Surrogate-model predictions

ML-r2SCAN+rVV10 predicts that Re(0001) on TiSi2(010) (C54 structure) (remark: this method has passed no lab check, and failed one on pairs that react) has an ideal work of separation of 4.03 J/m2.
ML-r2SCAN+rVV10 predicts that F-43m ZnTe(100) deposited on Pnnm CaCl2(100) has an ideal work of separation of 0.3 J/m2.
ML-r2SCAN+rVV10 gives Fm-3m HgPo(100) deposited on F-43m ScAuSn(100) (remark: this method failed a lab check: work of separation) an ideal work of separation of 1.69 J/m2.
ML-r2SCAN+rVV10 gives P4/mmm CoPt(001) deposited on Pm-3m Cu3Au(111) an ideal work of separation of 3.4 J/m2.
ML-r2SCAN+rVV10 gives Pm-3m ScRh3(100) deposited on I-42d ZnGeAs2(100) (remark: this method failed a lab check: work of separation) an ideal work of separation of 3.16 J/m2.
ML-r2SCAN+rVV10 gives Pm-3m CoGa(111) deposited on Fd-3m LaNi2(100) an ideal work of separation of 3.42 J/m2.
ML-r2SCAN+rVV10 gives P21/c MoO2(010) on C2/m TaAs2(20-1) an ideal work of separation of 0.84 J/m2.
ML-r2SCAN+rVV10 gives R-3c InF3(01-12) deposited on R-3 ZnSnF6(11-20) an ideal work of separation of 1.02 J/m2.
ML-r2SCAN+rVV10 gives Pm-3m HoTl(110) deposited on C2/c Al2Ge2O7(11-1) (remark: this method failed a lab check: work of separation) an ideal work of separation of 1.75 J/m2.
ML-r2SCAN+rVV10 gives Pm-3m CsPbF3(100) deposited on P63mc CdS(10-10) an ideal work of separation of 0.49 J/m2.
ML-r2SCAN+rVV10 predicts that Fm-3m Al(110) on Cmcm AgCuS(001) (remark: this method failed a lab check: work of separation) has an ideal work of separation of 1.94 J/m2.
ML-r2SCAN+rVV10 predicts that Pnnm PtO2(010) deposited on P-3m1 Sm2O2S(0001) has an ideal work of separation of 2.04 J/m2.
ML-r2SCAN+rVV10 predicts that P63/mmc Zr(10-10) deposited on P63mc PbI2(0001) [4H polytype] (remark: this method failed a lab check: work of separation) has an ideal work of separation of 1.25 J/m2.
ML-r2SCAN+rVV10 gives I4/mcm Ir3Si(110) deposited on P6/mmm YB2(11-20) an ideal work of separation of 5.42 J/m2.
ML-r2SCAN+rVV10 predicts that Pm-3m ScF3(100) on Ibam SiSe2(110) has an ideal work of separation of 0.28 J/m2.
ML-r2SCAN+rVV10 gives Pnnm In4Se3(010) deposited on Pm-3m RbAu(100) an ideal work of separation of 0.46 J/m2.
ML-r2SCAN+rVV10 gives P6/mmm VB2(10-12) deposited on I4/mcm CuAl2(101) an ideal work of separation of 3.2 J/m2.
ML-r2SCAN+rVV10 predicts that Fd-3m YRh2(110) deposited on Fm-3m Au(111) has an ideal work of separation of 3.28 J/m2.
ML-r2SCAN+rVV10 gives Pm-3m TbZn(100) deposited on Fm-3m Ca(111) an ideal work of separation of 1.54 J/m2.
ML-r2SCAN+rVV10 gives Pnma PdGe(101) on I41/a BaMoO4(101) (remark: this method failed a lab check: work of separation) an ideal work of separation of 0.5 J/m2.
ML-r2SCAN+rVV10 predicts that C2/m CuAl(001) on Fm-3m SnTe(100) (remark: this method failed a lab check: work of separation) has an ideal work of separation of 1.38 J/m2.
ML-r2SCAN+rVV10 predicts that Pa-3 RuTe2(100) deposited on Fm-3m CaSe(100) has an ideal work of separation of 0.35 J/m2.
ML-r2SCAN+rVV10 predicts that P4/mmm FePt(100) on I-42d CuInS2(110) (remark: this method failed a lab check: work of separation) has an ideal work of separation of 2.23 J/m2.
ML-r2SCAN+rVV10 gives P-6m2 WC(11-20) on P6222 TaGe2(10-10) an ideal work of separation of 4.27 J/m2.